Machine-learning estimates, not calculations

Within estimated r2SCAN+rVV10, PrOCl(001) (P4/nmm) on top of SnF3(100) (Fm-3m) is found to have an interfacial work of separation of 0.3 J/m².